Surrogate-model predictions for known or invented materials

Calculations on sodium strontium lead bromide (Na2SrPbBr6) (space group R3) with ML-r2SCAN+rVV10 shifted to the HSE06 gap yield a birefringence at 589 nm of 0.0198.